Machine-learning estimates, not calculations

At the ML-estimated HSE06 level, Ta at a site normally held by Hf next to substitutional Be on the Hf site in monoclinic HfO2 (remark: shallow levels aren't counted) shows a -2/-3 level relative to the VBM of 5.54 eV.
According to ML-HSE06, a single In atom replacing Si and an extra C atom between lattice sites side by side in beta-Si3N4 (P63/m) (remark: shallow levels aren't counted) has a transition level above valence band (-1/-2) of 4.19 eV.